Sr₂Sc₄P₃O₂ (No. 139) was studied in ML-r²SCAN, where its volume-normalized absorption cross section of a small nanosphere in water (700–1350 nm) equals 14.1 μm²/μm³.
Within ML-r²SCAN, the Zn-Mn compound Zn₅Mn₆ (No. 71) is found to have a volume-normalized absorption cross section of a small nanosphere in water (700–1350 nm) of 5.34 μm²/μm³.
MgPd₄Zn₂Ge (magnesium palladium zinc germanide) (No. 123) was studied in ML-r²SCAN, where its volume-normalized absorption cross section of a small nanosphere in water (700–1350 nm) equals 3.58 μm²/μm³.
the Ti-Sn compound Ti₅Sn (No. 189) was studied in ML-r²SCAN, where its volume-normalized absorption cross section of a small nanosphere in water (700–1350 nm) equals 4.18 μm²/μm³.